Estimated by a model fitted to DFT

Formula & Theory & Remark & Result \\
\hline
Nb(110) coating on VB(111) & ML-r2SCAN+rVV10 & this method has passed no lab check, and failed one on pairs that react & work of separation (WoS) 4.7 J/m² \\
Ti3AlN(110) [Pm-3m]/HgCdO2(11-1) [C2/m] interface & ML-r2SCAN+rVV10 & this method failed a lab check: work of separation & work of interfacial separation 4.5 J/m² \\
Pm-3m LaPb3(100) on Fd-3m TiW(100) [bcc (100)] & ML-r2SCAN+rVV10 & - & work of interfacial separation 2.4 J/m² \\
Pm-3m PrCd(110) on Cmcm NiB(110) & ML-r2SCAN+rVV10 & - & work of interfacial separation 3.1 J/m² \\
Fm-3m CaO(100) on P-3m1 BaMg2Sb2(10-11) & ML-r2SCAN+rVV10 & - & work of interfacial separation 0.5 J/m² \\
Na(110) [Im-3m]/CuAlTe2(110) [I-42d] interface & ML-r2SCAN+rVV10 & this method failed a lab check: work of separation & work of interfacial separation 0.9 J/m² \\
Pt2Te3(0001) [R-3m]/GaAs(111)A [F-43m] interface & ML-r2SCAN+rVV10 & this method failed a lab check: work of separation & work of interfacial separation 0.6 J/m² \\
Immm Nb3B4(001) on Fm-3m ThN(111) & ML-r2SCAN+rVV10 & - & work of interfacial separation 3.5 J/m² \\
Pd(001) coating on MgWO4(010) & ML-r2SCAN+rVV10 & this method failed a lab check: a work of adhesion's change between two substrates & work of separation (WoS) 0.8 J/m² \\
NbRh3(100) [Pm-3m]/SrGa4(112) [I4/mmm] interface & ML-r2SCAN+rVV10 & - & work of interfacial separation 3.6 J/m² \\
Pnnm CuSe2(101) on P4/nmm BaHBr(001) & ML-r2SCAN+rVV10 & this method failed a lab check: work of separation & work of interfacial separation 0.5 J/m² \\
ZrB12(100) [Fm-3m]/TaSb2(10-1) [C2/m] interface & ML-r2SCAN+rVV10 & - & work of interfacial separation 1.5 J/m² \\